Neural-network predictions for possibly hypothetical materials (not first-principles results).

At the ML-r2SCAN+rVV10 level, Ba and In on each other's sites in BaIn2Sb4 (space group P2) (charge: 0) shows a defect formation energy E_form of a closely spaced antisite pair of 1.89 eV. At the ML-r2SCAN+rVV10 level, one cesium and one neptunium atom with their lattice sites swapped in Cs2NpTe3 (space group Cmcm) (charge: 0) shows a defect formation energy E_form of a closely spaced antisite pair of 2.14 eV. At the ML-r2SCAN+U level, Mg and Si on each other's sites in Mg2SiO4 (space group Fd-3m) (charge: 0) shows a defect formation energy E_form of a closely spaced antisite pair of 3.35 eV. At the ML-r²SCAN level, one barium and one hafnium atom with their lattice sites swapped in BaHfH12C8O11 (space group I4/mcm) (charge: 0) shows a defect formation energy E_form of a closely spaced antisite pair of 4.46 eV.